Predictions of a model fitted to DFT.

crystal	space group	case	theory	remark	result
orthorhombic CuPS	Pnma	phosphorus vacancy (V_P)	ML-HSE06	further charges may be stable	transition level above valence band (0/-1) 0.40 eV
rhombohedral Bi3CaBa6KTe3	R3	(01-12)-oriented surface	ML-r2SCAN	-	surface energy 0.44 J/m2
ScNi2 contact on c-BN(001)	-	-	ML-r2SCAN	-	interface energy 2.91 J/m²
tetragonal ScBa2O4	I4/mmm	neutral oxygen vacancy (V_O), oxygen-rich environment	ML-r2SCAN	-	formation energy -0.31 eV